These calculated values have been blurred a little, so none is exact

* monoclinic ZrO2 (space group P21/c), Y on Zr's site next to Y on Zr's site: approximate HSE06 hybrid DFT transition level above valence band (0/-2) 1 eV